Rough figures, taken from calculations and perturbed at random.

Q: What is the approximate r2SCAN interface segregation energy with respect to a bulk-like site in AlAs for F as an interstitial at the interface of AlAs on GaAs(001) (1.56×10¹⁴ per cm²)? A: -0.1 eV.
This section concerns X1-La2SiO5(010) covered by tetragonal WB(001) (remark: this method failed a lab check: a barrier's change between two metals on one substrate), whose EF − Ev at the interface in approximate r2SCAN+rVV10 with HSE06 band edges is about 4.0 eV.
Method: approximate r2SCAN; property: interface segregation energy with respect to a bulk-like site in Si0.5Ge0.5; structure: substitutional P on Ge or Si sites at the Si0.5Ge0.5/Ge(001) interface (sheet concentration of 0.78×10¹⁴ atoms/cm²) (remark: the alloy is an ordered stand-in); value: 0.05 eV.
Result for the In0.4375Al0.5625As/GaAs0.25Sb0.75 heterojunction grown on In0.4375Al0.5625As(001), approximate HSE06+SOC level, ΔEv (In0.4375Al0.5625As relative to GaAs0.25Sb0.75): -0.98 eV.
Q: What is the approximate r2SCAN with HSE06 band edges EF − Ev at the interface for crystalline TaWN2 on amorphous ZrO2 with 7 O/nm² between them (remark: a learned potential made the glass; doubtful)? A: 3.44 eV.
In the case of Zn_Sn-Ta_Sn in rutile SnO2, the binding energy of the complex (EF at midgap, positive means attraction) from approximate HSE06 is about 1.39 eV.
Here the energy change on moving the impurity from bulk silicon to the interface for H as an interstitial at the interface of Si0.75Ge0.25 on Si(110) (1.19×10¹⁴ per cm²) (remark: the alloy is an ordered stand-in) is given by approximate HSE06 as about 0.02 eV.
Result for Sc_Si-F_C in 4H-SiC, approximate HSE06 level, (0/-1) charge transition level below the CBM: 0.4 eV.
For B_Al or B_Ga at the Al0.25Ga0.75N/GaN(0001) interface (sheet concentration of 2.85×10¹⁴ atoms/cm²), the E(Al site, 2nd Al0.25Ga0.75N atomic layer) − E(main interface site) expected from approximate HSE06 is -0.07 eV.
Density functional theory with approximate r2SCAN puts the (0/-1) charge transition level above the VBM for Y_Hf-Mg_Hf in monoclinic HfO2 (P21/c, No. 14) at about 0.7 eV.
